Values estimated by a neural network for possibly hypothetical materials (not calculations)

ML-DFT-HSE06 run on AlGaBaSe4 in P4/nbm finished: estimated band gap = 2.93 eV